- Mg₃AlP₃(021) surface [#62], from the bulk band edges: ML-HSE ionization energy 4.5 eV
- AgBeAs [P4/nmm], (001) surface, from the bulk band edges: ML-HSE ionization energy 3.9 eV
- PbHfO₃(110) surface [#63], from the bulk band edges: ML-HSE ionization energy 5.8 eV
- NaYZrS₄(100) surface [#10], from the bulk band edges: ML-HSE ionization energy 5.3 eV
- Au4C3 [R-3m], (10-11) surface, from the bulk band edges: ML-HSE ionization energy 5.9 eV
- KNbSiO₅(011) surface [#14], from the bulk band edges: ML-HSE ionization energy 7.3 eV
- GaCl2 [Pnna], (100) surface, from the bulk band edges: ML-HSE ionization energy 7.6 eV
- Ag2WGe2O7 [P-421m], (100) surface, from the bulk band edges: ML-r²SCAN+U ionization energy 5.9 eV
- CaBrNCl [Cmcm], (010) surface, from the bulk band edges: ML-HSE ionization energy 8.1 eV
- BaCu₂S₂(103) surface [#141], from the bulk band edges: ML-r²SCAN+rVV10 ionization energy 4.4 eV
- BaNaSF(101) surface [#129], from the bulk band edges: ML-r²SCAN ionization energy 4.4 eV
- K2SrThS4 [P2/m], (100) surface, from the bulk band edges: ML-r²SCAN+rVV10 ionization energy 4.5 eV
- VCr₂InF₁₆(010) surface [#65], from the bulk band edges: ML-r²SCAN+U ionization energy 9.5 eV
- Ba2Zn2ClF7 [P21/m], (10-1) surface, from the bulk band edges: ML-r²SCAN+U ionization energy 7.0 eV
- KBaMn₃As₃(001) surface [#129], from the bulk band edges: ML-r²SCAN+rVV10 ionization energy 1.7 eV
- Ca₂BO₂(AsO₄) [#36], (010) surface, from the bulk band edges: ML-r²SCAN ionization energy 7.4 eV